Output of a DFT surrogate for possibly hypothetical materials (not first-principles results).

Task: estimate the ML-r²SCAN+rVV10 result for Sn3SeS2 (P-3m1).
Answer: formation enthalpy -0.43 eV atom⁻¹

Task: estimate the ML-r2SCAN result for monoclinic yttrium zirconium tungsten carbide (YZr₉W₃C₄) (C2/m).
Answer: formation enthalpy -0.42 eV atom⁻¹

Q: What does ML-r²SCAN+rVV10 give for rhombohedral sodium rubidium barium bromide (NaRbBa₂Br₆) (R3)?
A: The formation enthalpy is -2.22 eV atom⁻¹.

Q: What does ML-r²SCAN+rVV10 give for tetragonal potassium lead tin germanide (K₄PbSnGe₂) (I4̄)?
A: The formation enthalpy is -0.29 eV atom⁻¹.